A fitted model's guesses for possibly hypothetical materials (not first-principles results)

We ran ML-r2SCAN meta-GGA on Y17Ca2 [R-3m] and found that its vibrational free energy (1000 K) is -494 meV/atom.
We ran ML-r²SCAN+U on InMoO4 [P21/c] and found that its vibrational free energy (1000 K) is -213 meV/atom.
When Mg3BaGeN4 [Cm] is calculated with ML-r2SCAN meta-GGA, the vibrational free energy (1000 K) is -209 meV/atom.
We ran ML-r2SCAN meta-GGA on Ti2CaBaO6 [Amm2] and found that its vibrational free energy (1000 K) is -230 meV/atom.
When Sc2SnTe3SeO [P63mc] is calculated with ML-r²SCAN+rVV10, the vibrational free energy (1000 K) is -431 meV/atom.
When C13H19N3O5 [P2_1] is calculated with ML-r2SCAN meta-GGA, the vibrational free energy (1000 K) is 44 meV/atom.
We ran ML-r2SCAN meta-GGA on W6Ir12Sr [R-3m] and found that its vibrational free energy (1000 K) is -425 meV/atom.
We ran ML-r2SCAN meta-GGA on Sr4O3F2 [C2/m] and found that its vibrational free energy (1000 K) is -327 meV/atom.
We ran ML-r²SCAN+U on Sr2FeAlO6 [P4/mmm] and found that its vibrational free energy (1000 K) is -233 meV/atom.
We ran ML-r²SCAN+U on TlCrS2O8 [P-3] and found that its vibrational free energy (1000 K) is -186 meV/atom.
We ran ML-r2SCAN meta-GGA on Y3RbF10 [Fm-3m] and found that its vibrational free energy (1000 K) is -294 meV/atom.
We ran ML-r2SCAN meta-GGA on EuAl2HCSO2 [Pna21] and found that its vibrational free energy (1000 K) is -173 meV/atom.
When NiAgY2O5 [P2_1/c] is calculated with ML-r²SCAN+U, the vibrational free energy (1000 K) is -255 meV/atom.
We ran ML-r²SCAN+U on Na2Ni3N2O10H2 [C2/m] and found that its vibrational free energy (1000 K) is -155 meV/atom.
When Na2Zr2TiO7 [C2/m] is calculated with ML-r2SCAN meta-GGA, the vibrational free energy (1000 K) is -236 meV/atom.
When ZnLiAs [P-62m] is calculated with ML-r2SCAN meta-GGA, the vibrational free energy (1000 K) is -367 meV/atom.